tetragonal Sr2Ca2SbAsO (I4mm, tetragonal)
functional: ML-r2SCAN+rVV10
shear modulus: 38.6 GPa

Ir7RhS8 (Pm)
functional: ML-r²SCAN
shear modulus: 87 GPa

hexagonal Sc2NbAlC2 (P63/mmc, hexagonal)
functional: ML-r²SCAN
shear modulus: 94 GPa

monoclinic SnBr4·5H2O (C2/c, monoclinic)
functional: ML-r2SCAN+rVV10
shear modulus: 6.9 GPa

orthorhombic Y5Sc5Sn6 (Cmmm, orthorhombic)
functional: ML-r²SCAN
shear modulus: 45.3 GPa

monoclinic Ra36Li4BrCl3O36 (C2, monoclinic)
functional: ML-r²SCAN
shear modulus: 23.3 GPa

hexagonal Ti5NbReGe2C3 (P-62m, hexagonal)
functional: ML-r²SCAN
shear modulus: 115 GPa

triclinic Sr3In6Al6Si6O32F2 (P-1, triclinic)
functional: ML-r²SCAN
shear modulus: 65 GPa